{"compound": "Sr₄AsNTe", "space_group": "Cmcm, no. 63", "method": "ML-r2SCAN+rVV10 shifted to the HSE06 gap", "birefringence at long wavelengths": 0.082}